Output of a DFT surrogate.

RaP2TeO8 in P2_1/c, molybdenum dopant on a phosphorus site
functional: ML-r2SCAN with HSE06 band edges
remark: further charges may be stable
transition level below conduction band (+1/0): 2.72 eV